Machine-learning estimates, not calculations

[ML-estimated HSE06] beta-Ga2O3, Hf_Ga-C_i pair: pair binding energy (Hf_Ga(+1) + C_i(+2) → Hf_Ga–C_i(+3)) = -0.86 eV
[estimated HSE06] monoclinic ZrO2, N substituting for O immediately neighbouring Zn at a site normally held by Zr: binding energy associated with N_O(+5) + Zn_Zr(+1) → N_O–Zn_Zr(+6) = 2.15 eV
[ML-predicted HSE06] HfO2 in Pca21, Mg at a site normally held by Hf next to W substituting for Hf: binding energy (positive if they attract) (Fermi level at mid-gap) = 0.94 eV
[ML-estimated HSE06] α-GaN, 1NN complex of an interstitial O atom with a single C atom replacing N: pair binding energy at total charge +4 = 2.76 eV
[estimated HSE06] zinc-blende GaAs in F-43m, Mo at a site normally held by Ga as a nearest neighbour of Cu substituting for Ga: binding energy of the pair in charge state -1 = 0.65 eV
[estimated HSE06] wurtzite ZnO, extra H atom between lattice sites and the Cu interstitial side by side: binding energy (positive if they attract) (between neutral defects) = -0.16 eV
[ML-HSE06] diamond-cubic Ge, Ga substituting for Ge directly beside O occupying one Ge site: binding energy of the complex formed via Ga_Ge(-1) + O_Ge(+2) → Ga_Ge–O_Ge(+1) = 1.22 eV
[ML-estimated HSE06] C in Fd-3m, In substituting for C adjacent to the Al-on-C substitution: binding energy (positive if they attract) (Al_C(0) + In_C(+1) → Al_C–In_C(+1)) = 4.33 eV
[ML-estimated HSE06] 4H-SiC, Si on C's site next to a vacancy of Si: binding energy of the complex formed via Si_C(+1) + v_Si(0) + 2 h⁺ → Si_C–v_Si(+3) = 3.55 eV
[ML-HSE06] crystalline InGaZnO4, with Ga and Zn ordered in rows, first-neighbour pair formed by the Si-on-O substitution and substitutional B on the Ga site: binding energy evaluated at the conduction band's bottom = 0.9 eV
[estimated HSE06] Hf0.5Zr0.5O2 in hafnia's polar orthorhombic form, with Hf and Zr in alternate (001) planes, Zn_Zr-Cu_i complex: complex binding energy for total charge -1 = 1.04 eV
[surrogate HSE06] bulk hexagonal BN, single Cr interstitial and a single Ni interstitial side by side: complex binding energy, Cr_i(+1) + Ni_i(+1) → Cr_i–Ni_i(+2) = -0.01 eV
[ML-predicted HSE06] α-quartz GeO2 in P3121, substitutional S on the O sublattice paired with the Ge vacancy: pair binding energy (S_O(+2) + v_Ge(0) → S_O–v_Ge(+2)) = 7.48 eV
[ML-predicted HSE06] α-Al2O3, Sc replacing an Al atom beside Fe replacing an Al atom: energy lowering upon pairing, Fe_Al(+2) + Sc_Al(0) → Fe_Al–Sc_Al(+2) = 0.15 eV
[ML-HSE06] ZnTe in No. 216, pair made of substitutional F on the Te site and a vanadium interstitial defect: binding energy (positive if they attract) (between neutral defects) = 1.67 eV
[estimated HSE06] Cu2O in Pn-3m, complex of substitutional Zn on the Cu sublattice and a Cr_i interstitial: binding energy evaluated at the valence band's top = -0.85 eV